Machine-learning estimates for materials that may not exist (not simulated directly):

compound & symmetry & functional & remark & result \\
\hline
Fm-3m PbSe(110) on Pm-3m BaSnO3(110) & - & ML-r²SCAN+rVV10 with HSE06 band edges & - & band offset VBM(PbSe) − VBM(BaSnO$_3$) 2.72 eV \\
Mg3Mn20P6 & Fm-3m & ML-DFT (r2SCAN) & without LO-TO splitting & highest phonon wavenumber at q = 0 (without LO–TO splitting) 397 cm^-1 \\
La$_3$Ni & Immm & ML-DFT (r2SCAN) & - & plasma frequency 3.13 eV \\
cubic CdSe(110) on top of rhombohedral RbHoO$_2$(10-14) & - & ML-r²SCAN+rVV10 & this method failed a lab check & W$_{sep}$ 0.50 J/m2 \\